Sr6GdCuAu6 (space group Cm, monoclinic) | ML-DFT-r2SCAN | estimated band gap 0.00 eV
In8CuAg7S16 (space group Pnma, orthorhombic), F replacing S (FS) | ML-DFT-HSE06 (remark: further charges may be stable) | (+/0) defect level above the top of the valence band 1.12 eV
amorphous Te50Mo32B18 oxynitride with 60% N | ML-r²SCAN+rVV10 (remark: a learned potential made the glass) | modulus of elasticity in tension 55 GPa
K5HgCl4 (space group P4/mmm, tetragonal) | ML-r²SCAN+rVV10 | elastic shear modulus 10.3 GPa